formula & functional & remark & effective work function [eV] \\
\hline
a-Al2O3 with a Pt3Fe metal gate & ML-r²SCAN & a learned potential made the glass; this method failed a lab check & 5.20 \\
a-Al2O3 with an AuCa metal gate & ML-r²SCAN & a learned potential made the glass; this method failed a lab check & 3.34 \\
a-ZrO2 with a HfLa metal gate & ML-r²SCAN & a learned potential made the glass; this method failed a lab check & 3.58 \\
a-Al2O3 with an Al3Pd metal gate & ML-r²SCAN & a learned potential made the glass; this method failed a lab check & 3.68 \\
a-Al2O3 with a crystalline Hf3ZrC4 metal gate & ML-r²SCAN & a learned potential made the glass; this method failed a lab check & 4.57 \\
crystalline AuZr on amorphous ZrO2 with 4.5 O/nm² between them & ML-r²SCAN & a learned potential made the glass; this method failed a lab check & 3.69 \\
a-ZrO2 with a largely disordered Re3Co metal gate & ML-r²SCAN & a learned potential made the glass; this method failed a lab check & 4.29 \\
a-HfO2 with a MoY metal gate & ML-r²SCAN & a learned potential made the glass; this method failed a lab check & 3.29 \\
a-ZrO2 with a crystalline Tl3YN4 metal gate & ML-r²SCAN & a learned potential made the glass; this method failed a lab check & 4.11 \\
a-HfO2 with a CrTa metal gate & ML-r²SCAN & a learned potential made the glass; this method failed a lab check & 3.79 \\
a-HfSiO4 with a crystalline TaTc metal gate, with 7 interfacial O atoms per nm² & ML-r²SCAN & a learned potential made the glass; this method failed a lab check & 4.62 \\
a-HfO2 with a PtZr metal gate & ML-r²SCAN & a learned potential made the glass; this method failed a lab check & 3.64 \\
crystalline V3ZrC4 on amorphous HfO2 & ML-r²SCAN & a learned potential made the glass; this method failed a lab check & 4.37 \\
a-HfSiO4 with a largely disordered Tc3Zr metal gate, with 7 interfacial O atoms per nm² & ML-r²SCAN & a learned potential made the glass; this method failed a lab check & 4.68 \\
a-HfSiO4 with a largely disordered BeTa metal gate & ML-r²SCAN & a learned potential made the glass; this method failed a lab check & 3.97 \\
InW on amorphous HfO2 & ML-r²SCAN & a learned potential made the glass; this method failed a lab check & 4.00 \\
a-SiO2 with a BaCu metal gate & ML-r²SCAN & a learned potential made the glass; this method failed a lab check & 2.85 \\
a-Al2O3 with a Ti3Ta metal gate & ML-r²SCAN & a learned potential made the glass; this method failed a lab check & 3.73 \\
a-HfO2 with a crystalline NbTaC2 metal gate & ML-r²SCAN & a learned potential made the glass; this method failed a lab check & 4.00 \\
a-HfO2 with a largely disordered Cu3Zr metal gate & ML-r²SCAN & a learned potential made the glass; this method failed a lab check & 3.72 \\
a-HfSiO4 with a crystalline NbN metal gate & ML-r²SCAN & a learned potential made the glass; this method failed a lab check & 3.91 \\
a-ZrO2 with a largely disordered LaMo metal gate & ML-r²SCAN & a learned potential made the glass; this method failed a lab check & 3.50 \\
a-HfSiO4 with a CdTi metal gate & ML-r²SCAN & a learned potential made the glass; this method failed a lab check & 3.90 \\
a-Al2O3 with a LaZn metal gate, with 4.5 interfacial O atoms per nm² & ML-r²SCAN & a learned potential made the glass; this method failed a lab check & 3.35 \\